Approximate values from a learned model for real and hypothetical materials

| Crystal | Symmetry | System | Functional | Result |
|---|---|---|---|---|
| Mn4Y3PbBaNaK2O16 | No. 2 | - | ML-r2SCAN meta-GGA | elastic modulus 178 GPa |
| Ni2MoIn | Fm-3m | - | ML-r2SCAN meta-GGA | crystal binding energy relative to isolated atoms 4.24 eV per atom |
| AlPd4NiAs | No. 123 | - | ML-r2SCAN meta-GGA | visible light transmission (VLT) through a 10 nm film 20.7 % |
| NdMnO5P | No. 2 | at a temperature of 300 K | ML-r²SCAN+U | heat-carrier mean free path (median) 23.8 nm |